Os(0001) on MoB(110)
functional: ML-r2SCAN+rVV10
remark: this method failed a lab check
work of separation: 4.73 J/m²

RuMo on top of a-SiO$_{2}$
functional: ML-r2SCAN meta-GGA
remark: a learned potential made the glass
unrelaxed work of separation: 1.39 J/m²

Sr2Tl4In2SiO9 (P-1)
functional: ML-r2SCAN meta-GGA
predicted band gap: 1.89 eV

Mo3IrGe (Cmmm), (100) surface
functional: ML-RPBE
adsorption energy of C by RPBE: 1.60 eV

tetragonal TiH$_{2}$(101)/monoclinic Cu$_{2}$SnS$_{3}$(010) interface
functional: ML-r2SCAN+rVV10
remark: this method failed a lab check
work of separation: 1.43 J/m²

Si$_{15.3}$Y$_{13.4}$Al$_{10.6}$O$_{48.5}$N$_{12.1}$ glass
functional: ML-r2SCAN meta-GGA
remark: a learned potential made the glass
formation energy: -2.88 eV/atom

CsTlHfF$_{6}$ (P312), Pb dopant on a Tl site (PbTl)
functional: ML-r2SCAN with HSE06 band edges
remark: further charges may be stable
transition level above valence band (+1/0): 4.59 eV

ordered ZnCu$_{2}$Si$_{0.6}$Ge$_{0.4}$Se$_{4}$ (I$\bar{4}$2m), (0 0 1) surface plane, from the bulk band edges
functional: ML-HSE06 hybrid DFT
ionization energy: 5.15 eV

1L ZrS$_{3}$ supported on Mg(0001)
functional: ML-r2SCAN+rVV10
unrelaxed work of separation: 2.63 J/m²

Sc4FeGa (P-1), neutral Ga vacancy, Ga-rich
functional: ML-r2SCAN meta-GGA
formation energy: 2.44 eV

Hf/c-BN(001) interface
functional: ML-r2SCAN with HSE06 band edges
remark: this method failed a lab check
electron barrier: 3.15 eV

NiSn$_{2}$O$_{5}$ (Pm)
functional: ML-r2SCAN+U
remark: without LO-TO splitting
highest zone-center phonon frequency: 724 cm-1